Machine-learning estimates, not calculations

| Formula | Symmetry | Case | Theory | Remark | Result |
|---|---|---|---|---|---|
| rutile SnO2 | P42/mnm | As replacing an O atom next to substitutional Mo on the Sn sublattice | ML-HSE06 | shallow levels aren't counted | +5/+3 thermodynamic level (from VBM) 0.78 eV |
| Si-I | - | Be_i-Li_i pair | ML-predicted HSE06 | - | neutral-state association energy 0.45 eV |